{"compound": "1L antimonene in contact with zinc(0001)", "method": "ML-r2SCAN+rVV10", "work per unit area to rigidly separate the interface [J/m2]": 0.47}
{"compound": "1L tin selenide in contact with ruthenium aluminide (110)", "method": "ML-r2SCAN+rVV10", "work per unit area to rigidly separate the interface [J/m2]": 2.73}
{"compound": "1L MoSSe (S side down) in contact with aluminum(100)", "method": "ML-r2SCAN+rVV10", "work per unit area to rigidly separate the interface [J/m2]": 0.49}
{"compound": "monolayer ZrSe3 on CuZn(110)", "method": "ML-r2SCAN+rVV10", "work per unit area to rigidly separate the interface [J/m2]": 1.11}
{"compound": "1L indium monoselenide in contact with dicalcium nitride", "method": "ML-r2SCAN+rVV10", "work per unit area to rigidly separate the interface [J/m2]": 2.38}
{"compound": "1L tin monoxide in contact with tantalum disulfide", "method": "ML-r2SCAN+rVV10", "work per unit area to rigidly separate the interface [J/m2]": 0.26}
{"compound": "monolayer SnS on As(0001)", "method": "ML-r2SCAN+rVV10", "work per unit area to rigidly separate the interface [J/m2]": 0.34}
{"compound": "1L molybdenum ditelluride in contact with vanadium disulfide", "method": "ML-r2SCAN+rVV10", "work per unit area to rigidly separate the interface [J/m2]": 0.35}
{"compound": "1L molybdenum ditelluride in contact with CuZn(110)", "method": "ML-r2SCAN+rVV10", "work per unit area to rigidly separate the interface [J/m2]": 0.70}
{"compound": "monolayer BiOBr on PdBi2", "method": "ML-r2SCAN+rVV10", "work per unit area to rigidly separate the interface [J/m2]": 0.28}
{"compound": "1L gallium telluride in contact with rhodium ditelluride", "method": "ML-r2SCAN+rVV10", "work per unit area to rigidly separate the interface [J/m2]": 0.28}
{"compound": "1L zirconium disulfide in contact with copper(110)", "method": "ML-r2SCAN+rVV10", "work per unit area to rigidly separate the interface [J/m2]": 1.32}